The following values are all machine-learning estimates of the named functional's results, rather than calculations or measurements. Some random noise has been added.

Entry for Al on Si's site next to interstitial Au in 4H-SiC (P63mc): estimated HSE06 Eb (neutral defects, positive if bound) = 2.0 eV.
For reference, the estimated HSE06 binding energy of the complex for neutral pair from neutral constituents (energy cost of separating the pair) for Bi on Sb's site next to interstitial Mo in zinc-blende GaSb (F-43m) is 0.42 eV.
For interstitial B next to interstitial Mn in HfO2 (Pca21), the association energy (positive = bound) for neutral defects at the estimated HSE06 level of theory is 0.37 eV.
For an Ag–C defect pair (Ag_i–C_i) in monoclinic Ga2O3, the binding energy for neutral pair from neutral constituents (positive = bound) at the estimated HSE06 level of theory is about 0.9 eV.
The estimated HSE06 functional places the pairing energy for neutral defects (positive = bound) for As on C's site next to Sc on Si's site in 3C-SiC (F-43m) at 1.84 eV.
Method: estimated HSE06; property: association energy for neutral defects (energy released on pairing); structure: a platinum–zinc defect pair (Pt_Hf–Zn_i) in hafnon (hafnium(IV) silicate); value: about 7.4 eV.
The entry for the nearest-neighbour pair of a single zinc adatom and bromine at a site normally held by Se in monolayer WSe2 records the estimated HSE06 neutral binding energy (referenced to the two isolated neutral defects, positive if pairing is favoured) as 2.01 eV.
Using estimated HSE06, we find that the pair binding energy (positive means attraction) for neutral pair from neutral constituents for an As substitutional on O paired with a N substitutional on O (As_{O}–N_{O}) in hexagonal lanthanum oxide is -0.1 eV.
